Compound; Space group; Case; Theory; Remark; Result
La3Ca on amorphous Al2O3; -; -; ML-r²SCAN; "a learned potential made the glass; this method failed a lab check"; eWF 3.34 eV
KIn2Ga2; I4/mmm; -; ML-r2SCAN+rVV10, quasi-harmonic to first order; -; mean linear thermal expansion coefficient at 300 K from r2SCAN 20.1 10⁻⁶/K
GaIr3La6; Amm2, #38; -; ML-r²SCAN; -; E_form -0.68 eV/atom
Ge13H40C13O10; C2/c, #15; -; ML-r2SCAN+U; without LO-TO splitting; highest-frequency Γ mode without LO–TO splitting 3298 cm^-1
Pb(111)/AlF3(11−20) (rhombohedral trifluoride type) interface; -; -; ML-r2SCAN+rVV10 with HSE06 band edges; -; barrier height Φ_Bn 1.10 eV
Sr4La8BeZn3N12; P63/mmc; -; ML-HSE; -; estimated electronic band gap 0.00 eV
Zn0.875Hg0.125Te/ZnTe heterojunction grown on In0.5Ga0.5As(001); -; -; ML-HSE06 with spin–orbit coupling; this method failed a lab check; valence band step from the second layer to the first layer 0.14 eV
S4SiTh; I4_1/a, #88; -; ML-r²SCAN; -; r2SCAN-calculated ε_inf 7.11
URh2Pd2; P4/nmm; -; ML-r²SCAN; -; E_form -0.50 eV/atom
Al0.6875Ga0.3125P0.8125Sb0.1875/In0.375Al0.4375Ga0.1875P heterojunction grown on GaAs0.8125P0.1875(001); -; -; ML-HSE06 with spin–orbit coupling; this method failed a lab check; valence band step from the second layer to the first layer 0.39 eV
BaAc4Nb3Pb2Au2S12; P-1; -; ML-r²SCAN; -; shear modulus μ 26.8 GPa
In0.5625Ga0.4375As0.875P0.125/Mg0.6875Cd0.3125Se heterojunction grown on In0.6875Al0.3125P(001); -; -; ML-HSE06 with spin–orbit coupling; this method failed a lab check; conduction band step from the first layer to the second layer 0.52 eV
CaLaZnNbO6; Pc; -; ML-r²SCAN; -; bulk modulus K 156 GPa
Ca2O8PdSe2; P-1, #2; -; ML-r²SCAN; -; ε_∞ 3.29
Mg3CdGa8O16; P2; interstitial As; an ML model of the study of a defect (r2SCAN, against HSE06's band edges); further charges may be stable; defect formation enthalpy at mid-gap E_F under the growth conditions most favourable to the defect 4.21 eV
PbRuBi; P63cm; -; ML-r²SCAN; -; estimated electronic band gap 0.00 eV
Ti7TaO16; P-42m; neutral O vacancy, O-rich; ML-r²SCAN; -; energy of formation 5.32 eV
Al (aluminium); -; Ca as a dilute alloying solute; ML-r²SCAN; -; ΔH_sol (elemental solute reference) 0.26 eV
AuCaRh; P4/nmm, #129; -; ML-r²SCAN; -; E_form -0.48 eV/atom
Cu3Te2Se6Br2 bilayer; -; -; ML-r2SCAN+rVV10; this method failed a lab check; ideal work of separation 0.315 J m⁻²
AuF12NbPb; Cmc2_1, #36; -; ML-r2SCAN+rVV10; without LO-TO splitting; highest-frequency Γ mode without LO–TO splitting 756 cm^-1
Hg0.375Cd0.625Se0.625Te0.375/Mg0.5Hg0.5Te heterojunction grown on MgS0.0625Te0.9375(110); -; -; ML-HSE06 with spin–orbit coupling; this method failed a lab check; conduction band step from the first layer to the second layer 0.85 eV
a-ZrO2 with a crystalline MoZr overlayer; -; -; ML-r²SCAN; a learned potential made the glass; unrelaxed W_ad 3.94 J m⁻²
F6MoO2Sn; C2/m, #12; -; ML-r2SCAN+U; -; bulk modulus K 19.7 GPa
HfNiPt; P3m1, #156; -; ML-r²SCAN; -; estimated electronic band gap 0.00 eV
NiSb on O-terminated diamond(001); -; -; ML-r2SCAN with HSE06 band edges; this method failed a lab check; barrier height Φ_Bn 3.01 eV
β-Al0.75In0.5Ga0.75O3/β-Al1.25In0.25Ga0.5O3 heterojunction grown on β-AlGaO3(−201); -; -; an ML model of a dielectric-dependent hybrid with spin–orbit coupling; this method failed a lab check; valence band step from the second layer to the first layer 0.46 eV
Cu2La8Rh; P-1, #2; -; ML-r²SCAN; -; shear modulus μ 12.4 GPa
iron-nickel-boron amorphous alloy (82 at.% Fe, 4 at.% Ni and 14 at.% B); -; -; ML-r²SCAN; a learned potential made the glass; mass per unit volume 7.49 g/cc
Al2CLi2VZn; P-3m1, #164; -; ML-r²SCAN; -; E_form -0.22 eV/atom
Fe2(BO3)(OH)·H2O; P1, #1; -; ML-r2SCAN+rVV10; without LO-TO splitting; highest-frequency Γ mode without LO–TO splitting 3613 cm^-1
amorphous lanthanum-silicon-tellurium-sulfur (13 at.% La, 12 at.% Si, 20 at.% Te and 55 at.% S); -; -; ML-r²SCAN; a learned potential made the glass; static dielectric constant 14.8